These calculated values have been blurred a little, so none is exact

β-Ga2O3, first-neighbour pair formed by one S atom in place of a host O atom and one Si atom in place of a host Ga atom | approximate HSE06 (remark: S_O–Si_Ga(+7) may not be converged; the host may rearrange around S_O–Si_Ga(+7); S_O(+4) may not be converged; the host may rearrange around S_O(+4)) | charge-conserving binding energy for S_O(+4) + Si_Ga(+1) + 2 h⁺ → S_O–Si_Ga(+7): -1.48 eV
monoclinic ZrO2 [P21/c], Si on the Zr sublattice paired with the F_O substitutional defect at nearest-neighbour distance | approximate HSE06 | transition level for +1/-1 relative to the VBM: 4.84 eV
sapphire (Al2O3), V_Al vacancy | approximate HSE06 (remark: v_Al can rearrange into a lower defect) | transition level below conduction band (0/-1): 6.53 eV
zinc-blende GaAs [F-43m], As substituting for Ga and the Ga vacancy on neighbouring sites | approximate HSE06 (remark: As_Ga–v_Ga can rearrange into a lower defect; v_Ga can rearrange into a lower defect) | binding energy for E_F pinned at the conduction band's bottom: 0.34 eV
Si3N4, Au atom at an interstitial site carrying total charge +1, β-phase | approximate HSE06 | rate-limiting migration barrier (along [0 0 1]): 0.42 eV
polar orthorhombic HfO2, Al on Hf's site next to Mg on Hf's site | approximate HSE06 (remark: the host may rearrange around Al_Hf–Mg_Hf(0); the host may rearrange around Al_Hf–Mg_Hf(-1)) | transition level above valence band (0/-1): 1.02 eV
bixbyite In2O3, carbon replacing an oxygen atom next to a silicon atom occupying an indium site | approximate HSE06 (remark: C_O–Si_In(+5) has rearranged away from the named sites; C_O–Si_In(+5) may not be converged; the host may rearrange around C_O(+4)) | fixed-charge binding energy (q = +5): 0.66 eV
zinc-blende AlAs, Be_Al-V_As complex | approximate HSE06 | binding energy of the 0 complex: 0.52 eV
hexagonal La2O3 [P-3m1], N_O-Zr_La complex | approximate HSE06 (remark: the host may rearrange around N_O–Zr_La(+6); N_O–Zr_La(+6) may not be converged; the host may rearrange around N_O(+5); N_O(+5) may not be converged) | defect-pair binding energy for N_O(+5) + Zr_La(+1) → N_O–Zr_La(+6): 0.31 eV
zinc-blende GaSb, Te_Sb-V_Sb pair | approximate HSE06 (remark: Te_Sb–v_Sb(0) can rearrange into a lower defect; the host may rearrange around Te_Sb–v_Sb(0); Te_Sb–v_Sb can rearrange into a lower defect; v_Sb can rearrange into a lower defect) | binding energy (positive if they attract) (between neutral defects): 1.47 eV
4H-SiC [P63mc], Ge on the Si site paired with S on the C site | approximate HSE06 | pair binding energy (Ge_Si(0) + S_C(0) → Ge_Si–S_C(0)): 0.38 eV
HfZrO4 [Pc], La on the Zr sublattice next to one Ta atom in place of a host Hf atom, an ordered alloy | approximate HSE06 | binding energy, neutral complex from neutral partners: 4.37 eV
diamond-cubic Ge [Fd-3m], Ga on Ge's site next to interstitial Li | approximate HSE06 | binding energy (Fermi level at mid-gap): 0.09 eV
fluorite CaF2, complex of a vacant Ca site and O on the F sublattice at nearest-neighbour separation | approximate HSE06 (remark: the host may rearrange around O_F–v_Ca(-1); O_F–v_Ca can rearrange into a lower defect) | charge transition level (-1/-2) below the conduction band minimum: 5.72 eV
In0.5Ga0.5As, with In and Ga in alternate (001) planes (the real alloy is mostly random), Cl interstitial carrying total charge +1 | approximate r2SCAN | migration barrier (within the (0 0 1) plane): 1.29 eV
zinc-blende GaP, nearest-neighbour configuration of the O-on-P substitution and the Ga monovacancy | approximate HSE06 | distance of the 0/-1 level below the conduction band: 1.81 eV